These calculated values have been blurred a little, so none is exact

Crystal & Symmetry & Case & Theory & Remark & Result \\
\hline
Hf0.5Zr0.5O2 in hafnia's polar orthorhombic form, with Hf and Zr in alternate (001) planes & - & one C atom in place of a host O atom directly beside Mg occupying one Hf site & approximate HSE06 & the host may rearrange around C_O(+4) & binding energy with the Fermi level at mid-gap 3.29 eV \\
wurtzite AlN & P63mc & Zr on the Al sublattice as a nearest neighbour of a single Ti atom replacing Al & approximate HSE06 & - & binding energy (positive if they attract) (Ti_Al(-1) + Zr_Al(-1) → Ti_Al–Zr_Al(-2)) 0.72 eV \\
α-Al2O3 & - & substitutional La on the Al sublattice paired with Ti substituting for Al & approximate HSE06 & - & binding energy with the Fermi level at mid-gap 0.29 eV \\
monoclinic HfO2 & - & substitutional Lu on the Hf sublattice paired with a Zr atom occupying a Hf site & approximate HSE06 & - & complex binding energy with E_F at mid-gap 0 eV \\
3C-SiC & - & substitutional B on the Si sublattice next to a Si vacancy & approximate HSE06 & B_Si–v_Si(0) can rearrange into a lower defect; B_Si–v_Si can rearrange into a lower defect; v_Si can rearrange into a lower defect & binding energy of the pair in charge state 0 1.63 eV \\
β-Ga2O3 & C2/m & N_O-Ga_i pair & approximate HSE06 & - & Fermi-level-dependent binding energy at mid-gap 1.83 eV \\
diamond cubic Si & - & Sb_Si-Ni_i complex & approximate HSE06 & - & complex binding energy with E_F at the conduction band's bottom 0.1 eV \\
monoclinic ZrO2 & - & complex of C replacing an O atom and Y at a Zr site & approximate HSE06 & - & binding energy (positive if they attract) (between neutral defects) 3.42 eV \\
cubic BN & - & S at a site normally held by N adjacent to the Si-on-B substitution & approximate HSE06 & - & binding energy of the pair in charge state +2 -1.77 eV \\
bixbyite In2O3 & - & Mg on In's site next to Ti on In's site & approximate HSE06 & - & complex binding energy, Mg_In(-1) + Ti_In(+1) → Mg_In–Ti_In(0) 0.31 eV \\
In0.5Ga0.5As, with In and Ga in alternate (001) planes (the real alloy is mostly random) & - & Be_Ga-Te_As complex & approximate HSE06 & - & association energy for Be_Ga(-1) + Te_As(+1) → Be_Ga–Te_As(0) 0.47 eV \\
tetragonal SrTiO3 & - & La on Sr's site next to a vacancy of Sr & approximate HSE06 & sensitive to the host's soft mode; the perfect host can distort, which the reference lacks & complex binding energy for total charge -1 -0.17 eV \\